Properties predicted by machine learning for possibly hypothetical materials (not calculations)

When orthorhombic TaIn6Al5 (Immm) is calculated with ML-r2SCAN, the plasma frequency is 4.37 eV.
When monoclinic UWO2 (C2/m) is calculated with ML-r2SCAN, the plasma frequency is 2.79 eV.